Estimates from a network trained on simulations for materials that may not exist (not simulated directly)

When the Li-Hg-Cu-Bi compound LiHgCuBi (F4̄3m) is calculated with ML-HSE06 hybrid DFT, the predicted band-gap energy is 0.00 eV.
We ran ML-HSE06 hybrid DFT on MgScCrF12 (P1) and found that its predicted band-gap energy is 2.13 eV.
When Ba₃Ge₂Si₂Te (I4̄2m) is calculated with ML-DD-r²SCANH with spin-orbit coupling, the predicted band-gap energy is 1.50 eV.
When molybdenum ruthenium silicide (Mo₄RuSi₃) (I4/mcm) is calculated with ML-HSE06 hybrid DFT, the predicted band-gap energy is 0.00 eV.
When Ga12Fe3BiAs12N11 (P3m1) is calculated with ML-HSE06 hybrid DFT, the predicted band-gap energy is 0.08 eV.
We ran ML-HSE06 hybrid DFT on rubidium aluminum tantalum oxide (RbAlTa₂O₇) (P6₃/mmc) and found that its predicted band-gap energy is 4.88 eV.
We ran ML-HSE06 hybrid DFT on K2Mg3Sc2FeO16 (P-3m1) and found that its predicted band-gap energy is 2.53 eV.
We ran ML-HSE06 hybrid DFT on CsNaGeF₆ (Pbcm) and found that its predicted band-gap energy is 8.44 eV.
We ran ML-DD-r²SCANH with spin-orbit coupling on Cs3NaW2S8 (P-3m1) and found that its predicted band-gap energy is 3.89 eV.
We ran ML-evGW0 on Li₂Ca₂Mg₂Cd₂P₇ (Cc) and found that its predicted band-gap energy is 1.24 eV.
We ran ML-HSE06 with spin-orbit coupling on LaMg3Hg7MoP16 (P-1) and found that its predicted band-gap energy is 0.18 eV.
When ZrV2O7 (Ima2) is calculated with ML-HSE06 hybrid DFT, the predicted band-gap energy is 3.79 eV.
When Ti₂TeO₃ (Cmce) is calculated with ML-HSE06 hybrid DFT, the predicted band-gap energy is 0.33 eV.
We ran ML-HSE06 hybrid DFT on K₂NaTiOF₅ (I4) and found that its predicted band-gap energy is 6.14 eV.
When potassium barium plutonium oxide (K₃Ba₂PuO₆) (C2/m) is calculated with ML-HSE06 hybrid DFT, the predicted band-gap energy is 3.16 eV.
When Zn2Fe2Os2AlAs (P-4m2) is calculated with ML-HSE06 hybrid DFT, the predicted band-gap energy is 0.00 eV.